Output of a DFT surrogate for real and hypothetical materials (not first-principles results):

- CuIn₂AsTe₂ (Cm), temperature: 300: ML-r2SCAN+rVV10 Tr(κL)/3 of the isotopically pure material at 300 K (BTE, r2SCAN functional) 8.2 W m⁻¹ K⁻¹
- double perovskite La₂NiTiO₆: ML-r2SCAN Tr(κL)/3 of the isotopically pure material at 300 K (BTE, r2SCAN functional) 4.3 W m⁻¹ K⁻¹
- Mg₂Cd₃Bi₂Te₂Se₉ (Pmn2₁): ML-r2SCAN Tr(κL)/3 of the isotopically pure material at 300 K (BTE, r2SCAN functional) 0.86 W m⁻¹ K⁻¹
- Sr₂Ag₃US₆ (C2/m), T = 300 K: ML-r2SCAN+rVV10 lattice thermal conductivity κ_pure of isotopically pure material 0.62 W m⁻¹ K⁻¹
- K₂Zn₂Si₂O₇ (Ama2), T = 300 K: ML-r2SCAN lattice thermal conductivity κ_pure of isotopically pure material 1.70 W m⁻¹ K⁻¹
- Si2Ge4Bi2Se11 (P2/m): ML-r2SCAN+rVV10 Tr(κL)/3 of the isotopically pure material at 300 K (BTE, r2SCAN functional) 0.99 W m⁻¹ K⁻¹
- RhF₃ (Fd3̄m), T = 300 K: ML-r2SCAN lattice thermal conductivity κ_pure of isotopically pure material 12.7 W m⁻¹ K⁻¹
- Ca4SnTe5 (P21), temperature: 300: ML-r2SCAN Tr(κL)/3 of the isotopically pure material at 300 K (BTE, r2SCAN functional) 1.59 W m⁻¹ K⁻¹
- NiZrF6 (Fm-3m), at 300 K: ML-r2SCAN+U lattice thermal conductivity κ_pure of isotopically pure material 4.3 W m⁻¹ K⁻¹
- Ba₂Al₃CrO₈ (R3̄m), T = 300 K: ML-r2SCAN+U lattice thermal conductivity κ_pure of isotopically pure material 4.5 W m⁻¹ K⁻¹
- Na₂CuP₄O₁₂ (C2/c), T = 300 K: ML-r2SCAN+U lattice thermal conductivity κ_pure of isotopically pure material 1.24 W m⁻¹ K⁻¹
- TiCaSi (F-43m), temperature: 300: ML-r2SCAN Tr(κL)/3 of the isotopically pure material at 300 K (BTE, r2SCAN functional) 10.1 W m⁻¹ K⁻¹
- ordered Ba₁.₅Sr₀.₅ScCu₃O₄ (C2/c), T = 300 K: ML-r2SCAN lattice thermal conductivity κ_pure of isotopically pure material 1.95 W m⁻¹ K⁻¹
- FrW₃F₃Cl₄ (P3̄1c), T = 300 K: ML-r2SCAN+U+rVV10 lattice thermal conductivity κ_pure of isotopically pure material 0.56 W m⁻¹ K⁻¹
- La₂Si₄CN₆ (Pnma): ML-r2SCAN Tr(κL)/3 of the isotopically pure material at 300 K (BTE, r2SCAN functional) 7.0 W m⁻¹ K⁻¹
- Sc₂Ga₅N₇ (R3m): ML-r2SCAN Tr(κL)/3 of the isotopically pure material at 300 K (BTE, r2SCAN functional) 54 W m⁻¹ K⁻¹
- Mg₃Te₂S (P3̄m1), T = 300 K: ML-r2SCAN+rVV10 lattice thermal conductivity κ_pure of isotopically pure material 2.43 W m⁻¹ K⁻¹
- CsLiYCl₅ (P4/mmm), temperature: 300: ML-r2SCAN+rVV10 Tr(κL)/3 of the isotopically pure material at 300 K (BTE, r2SCAN functional) 0.80 W m⁻¹ K⁻¹
- NiGa₂ZrO₆ (C2/c), T = 300 K: ML-r2SCAN+U lattice thermal conductivity κ_pure of isotopically pure material 12.1 W m⁻¹ K⁻¹
- NaLaSe2 (R-3m), at 300 K: ML-r2SCAN+rVV10 lattice thermal conductivity κ_pure of isotopically pure material 2.88 W m⁻¹ K⁻¹
- SrHfMo2O9 (P-1), temperature: 300: ML-r2SCAN Tr(κL)/3 of the isotopically pure material at 300 K (BTE, r2SCAN functional) 1.10 W m⁻¹ K⁻¹
- LaY3Hf2Ta2N10 (P1): ML-r2SCAN Tr(κL)/3 of the isotopically pure material at 300 K (BTE, r2SCAN functional) 4.2 W m⁻¹ K⁻¹
- Pb₇Bi₄Se₁₃ (C2/m), T = 300 K: ML-r2SCAN lattice thermal conductivity κ_pure of isotopically pure material 0.69 W m⁻¹ K⁻¹
- Ba₂Sc₂Se₅ (P3̄m1): ML-r2SCAN Tr(κL)/3 of the isotopically pure material at 300 K (BTE, r2SCAN functional) 1.87 W m⁻¹ K⁻¹
- MgW9O24 (R3), at 300 K: ML-r2SCAN+U lattice thermal conductivity κ_pure of isotopically pure material 4.0 W m⁻¹ K⁻¹
- Mg2OBr2 (R-3m), at 300 K: ML-r2SCAN+rVV10 lattice thermal conductivity κ_pure of isotopically pure material 7.7 W m⁻¹ K⁻¹
- Cs3Ga2Br9 (P63/mmc), at 300 K: ML-r2SCAN+U+rVV10 lattice thermal conductivity κ_pure of isotopically pure material 0.33 W m⁻¹ K⁻¹
- As₂Te₂Se (C2/m), T = 300 K: ML-r2SCAN lattice thermal conductivity κ_pure of isotopically pure material 1.13 W m⁻¹ K⁻¹
- LaSF (P6₃/mmc): ML-r2SCAN Tr(κL)/3 of the isotopically pure material at 300 K (BTE, r2SCAN functional) 4.7 W m⁻¹ K⁻¹
- SrMnGe (P4/nmm), T = 300 K: ML-r2SCAN lattice thermal conductivity κ_pure of isotopically pure material 5.7 W m⁻¹ K⁻¹
- Li₃GeSb₃Te₇ (R3), T = 300 K: ML-r2SCAN lattice thermal conductivity κ_pure of isotopically pure material 0.70 W m⁻¹ K⁻¹
- CsAgTe₂PdCl₉ (P1̄), T = 300 K: ML-r2SCAN+rVV10 lattice thermal conductivity κ_pure of isotopically pure material 0.42 W m⁻¹ K⁻¹